- Sc3N4 (space group R-3m): ML-HSE predicted bandgap energy 0.0 eV
- W3SeO2F6 (space group Amm2): ML-HSE predicted bandgap energy 0.9 eV
- SrEr2Si2P2S7 (space group P-1): ML-HSE06 with spin-orbit coupling (remark: 4f levels left out) predicted bandgap energy 2.3 eV
- BaGe2O2 (space group I41/amd): ML-PBE0 predicted bandgap energy 2.1 eV
- Ca2CdSb2 (space group Pnma): ML-HSE predicted bandgap energy 0.8 eV
- Sr2PBr (space group R-3m): ML-HSE predicted bandgap energy 2.2 eV
- Na2LiGaP2 (space group R3c): ML-HSE predicted bandgap energy 1.9 eV
- Li4Mg7CdAg4As8 (space group I-4): ML-HSE06+D3 predicted bandgap energy 1.1 eV
- Y2W3O12 (space group P21/c): ML-HSE predicted bandgap energy 5.8 eV
- Ca2Be(OLi)6 (space group P21/c): ML-HSE predicted bandgap energy 6.3 eV
- BaGeSe3 (space group P21/c): ML-HSE predicted bandgap energy 2.3 eV
- Sc3TiV3CdO15 (space group R3): ML-HSE predicted bandgap energy 4.2 eV